Estimates, from a fitted model

# ML-estimated atomic volume [Å³]; ML-estimated Debye temperature [kelvins]; ML-estimated formation enthalpy [eV/atom]; ML-estimated heat conductivity [W/m·K]; ML-estimated tensile modulus [GPa]
C4FeH8N6O4 is 10.58 336 -0.46 2.20 27.1
Ba2ZnP2 is 28.9 242 -1.0 1.28 58
Pnma KP(TeO3)2 is 15.60 285 -1.8 1.57 58
AsBe2O6 is 12.20 472 -1.8 7.4 84
SmAgGe is 21.2 306 -0.68 1.99 130
K2CoH2C4N4O is 15.51 262 -0.34 1.61 24.3
TlFeP2O7 is 13.64 382 -2.2 2.82 90
MgBa2Ge2Se6O is 28.1 204 -1.4 0.79 43.9
TlCoS3 is 20.6 219 -0.39 1.80 54
CoLaMgRuO6 is 11.25 445 -2.3 2.93 174
Sr9Mn6F2 is 33.2 181 -0.56 1.77 28.4
SmCuAsO is 16.33 291 -1.9 3.68 112
BaTm3O is 26.0 219 -1.3 10.0 86
ZnH10C10N4O10 is 9.84 320 -0.60 2.51 24.8
Ho2Se3O9 is 15.15 255 -2.1 1.92 50
Sr4SO7 is 14.87 382 -2.9 1.85 99
Ca3In2Ge3O12 is 12.41 509 -2.5 5.1 169
Ca6Mg7F26 is 12.41 491 -4.1 5.1 92
Rb3HgN5F11 is 17.14 157 -1.5 0.62 16.6
NaCrInI7 is 37.3 117 -0.72 0.51 18.2
AsH11S3NO4 is 11.21 272 -0.66 1.05 18.3
In3LiTe5 is 33.2 164 -0.55 1.39 31.6
GdCoO3 is 10.54 463 -2.6 5.6 236
ordered Rb0.5Li0.5Cl is 26.7 223 -2.2 1.31 25.7
SrBiNO is 18.55 236 -1.3 2.31 84
KNiC2N4HBr2 is 17.84 218 -0.26 1.82 25.6
Zr2Ta2O9 is 11.84 498 -3.4 4.15 238
KIn5S8 is 23.4 229 -0.9 1.66 53
AgBr0.85I0.15 is 25.4 137 -0.46 0.348 22.8
R-3 Na2CaZnO6 is 12.83 411 -1.6 1.83 77
Sr4BiB3O10 is 13.80 364 -2.8 1.20 87
Gd2Rh5F21 is 13.15 290 -2.5 2.29 65